A fitted model's guesses for real and hypothetical materials:

With ML-r2SCAN on a learned potential's paths, we obtain for aluminum vacancy hopping in ScNiZnAl (space group F$\bar{4}$3m) (path: the easiest) a diffusion barrier of 1.28 eV.
With ML-r2SCAN+rVV10, we obtain for amorphous Se$_{54}$Te$_{31}$Sb$_{15}$ (remark: a learned potential made the glass) a ΔE$_{form}$ of 0.00 eV/atom.
Calculations on amorphous Si$_{0.59}$Ta$_{0.28}$Al$_{0.13}$O$_{1.56}$N$_{0.34}$ with an ML model of a learned potential yield a ρ of 3.95 g/cm³.
With ML-HSE06, we obtain for NaLuTi$_{2}$O$_{6}$ (space group Pmn2$_{1}$) a static relative permittivity of 84.
Calculations on Si$_\text{Pb}$ in Pb$_{2}$Ti$_{3}$O$_{8}$ (space group C2/m) with an ML model of the study of a defect (r2SCAN+rVV10, against HSE06's band edges) (remark: further charges may be stable) yield a formation energy of the defect with the Fermi level at mid-gap, under growth conditions that favour it of 1.14 eV.
With ML-HSE06+SOC, we obtain for the InAlAs (18.75% In)/AlGaAs (81.25% Al) interface on In$_{0.75}$Al$_{0.25}$As(001) (remark: this method failed a lab check) a conduction band discontinuity ΔE$_{c}$ (positive if higher in Al$_{0.8125}$Ga$_{0.1875}$As) of -0.08 eV.
With ML-HSE06+SOC, we obtain for the InAlAs (12.5% In)/GaSb interface on GaSb(001) (remark: this method failed a lab check) a conduction band discontinuity ΔE$_{c}$ (positive if higher in GaSb) of 0.13 eV.
With ML-r2SCAN, we obtain for amorphous Zn$_{0.5}$Zr$_{0.4}$Ni$_{0.1}$ (remark: a learned potential made the glass; the modulus is about 15% above a fully relaxed glass's) a Young's modulus (Y) of 89 GPa.
With ML-HSE06, we obtain for Si$_\text{Al}$ in AgCd$_{2}$AlTe$_{4}$ (space group P$\bar{4}$) (remark: further charges may be stable) an acceptor ionization energy (−1/0) of 1.64 eV.
Calculations on amorphous Fe$_{58}$Ni$_{26}$P$_{16}$ with ML-r2SCAN (remark: a learned potential made the glass) yield a ρ of 7.54 g/cm³.
With ML-r2SCAN, we obtain for V4Cr2Ni3Ag3Ir3Rh3 (space group P31m) a K$_{0}$ of 196 GPa.
Calculations on F$_\text{Se}$ in calcium selenide (space group Fm$\bar{3}$m) with ML-r2SCAN+rVV10 with HSE06 band edges (remark: further charges may be stable) yield a charge-state transition level (0/+1) referenced to the VBM of 2.86 eV.
Calculations on KCr$_{2}$O$_{6}$ (space group P$\bar{3}$1m) with ML-HSE06 yield a predicted bandgap energy of 1.04 eV.
With ML-r2SCAN, we obtain for SiO$_{2}$/HfO$_{2}$ (amorphous, oxide dipole layer with Eu/U = 75/25) (remark: a learned potential made the glass; this method failed a lab check; the HfO2 is largely crystalline) a shift in threshold voltage of -0.301 V.
With ML-r2SCAN with hybrid band edges, we obtain for the a-Sc$_{0.6}$Si$_{0.4}$O$_{1.24}$N$_{0.31}$/GaN interface (remark: a learned potential made the glass; this method failed a lab check) an electron tunneling barrier of 2.27 eV.
Calculations on Sb$_\text{Te}$ in Zn$_{4}$MgTe$_{5}$ (space group I$\bar{4}$m2) (under the most favorable growth conditions for the defect) with ML-r2SCAN with HSE06 band edges (remark: further charges may be stable) yield a defect formation energy at mid-gap of 0.40 eV.